Q: What does ML-HSE06 give for Ca on Ga's site in BaGaAlTe4 in P4/nbm (remark: further charges may be stable)?
A: The (+1/0) donor level above the valence band is 0.2 eV.

Q: What does ML-r2SCAN give for Cu3AgRu4 in Pmma?
A: The formation enthalpy is 0.2 eV per atom.